Estimated by a model fitted to DFT

surrogate r²SCAN+rVV10 run on orthorhombic Ni2Ge (100) on orthorhombic BaZnOS (011) (remark: this method failed a lab check: work of separation) finished: work of separation = 1.29 J/m²
surrogate r²SCAN+rVV10 run on rock-salt LaBi (100) on cubic GaN (110) (remark: this method failed a lab check: work of separation) finished: work of separation = 1.73 J/m²